compound  symmetry  system  method  ionization potential (IP) [eV]
monoclinic Lu2SiO5 (LSO)  C2/c  (001) facet, from the bulk band edges  ML-HSE06  6.56